Rough figures, taken from calculations and perturbed at random.

For a system consisting of Ir-vacancy-assisted migration of Ir-site Ge in Ir (No. 225, fcc), the approximate r²SCAN vacancy formation energy is 1.70 eV.
For Pt-vacancy-assisted migration of Pt-site Ru in Pt (No. 225, fcc) (remark: The final single points moved r2SCAN's barrier by -0.27 eV, so it depends on the k-points, or on which electronic state a run finds), the approximate r²SCAN vacancy formation energy is 0.56 eV.
Method: approximate r²SCAN; property: vacancy formation energy; structure: Ag-vacancy-assisted migration of Ag-site Pt in Ag (No. 225, fcc); value: 1.11 eV.
Density functional theory with approximate r²SCAN puts the vacancy formation energy for Al-vacancy-assisted migration of Al-site W in Al (No. 225, fcc) at 0.9 eV.
The approximate r²SCAN number for the vacancy formation energy of Au migration by the vacancy mechanism in Pt (Fm-3m, fcc, on Pt's site, paired with a vacancy of Pt) is about 0.11 eV.
Our approximate r²SCAN estimate of the vacancy formation energy for Pt-vacancy-assisted migration of Pt-site Ti in Pt (No. 225, fcc) (remark: The lowest form has the vacancy as far from the guest as the definition allows, so they may repel, and be kept together only by the definition) is 0.95 eV.
Here the vacancy formation energy for Mo-vacancy-assisted migration of Mo-site W in Mo (No. 229, bcc) is given by approximate r²SCAN as about 3.00 eV.
[approximate r²SCAN] The vacancy formation energy for Ta-vacancy-assisted migration of Ta-site In in Ta (No. 229, bcc) is 2.5 eV.
Approximate r²SCAN vacancy formation energy for Ni-vacancy-assisted migration of Ni-site Pd in Ni (No. 225, fcc): about 1.23 eV.
Modelling Au-vacancy-assisted migration of Au-site Ta in Au (No. 225, fcc) with approximate r²SCAN, one finds that the vacancy formation energy is 0.35 eV.
Entry for Ir-vacancy-assisted migration of Ir-site Al in Ir (No. 225, fcc): approximate r²SCAN vacancy formation energy = 1.6 eV.
Density functional theory with approximate r²SCAN puts the vacancy formation energy for Au-vacancy-assisted migration of Au-site Si in Au (No. 225, fcc) at 0.75 eV.
